# Surrogate-model predictions for known or invented materials (not calculations)

Ti3Tc2W [P4/mmm], (102) surface by ML-RPBE → DFT (RPBE) adsorption energy for O* -2.33 eV
FeSc(YO₃)₂ [P4₃, no. 78], (100) surface by ML-RPBE → DFT (RPBE) adsorption energy for H* -0.65 eV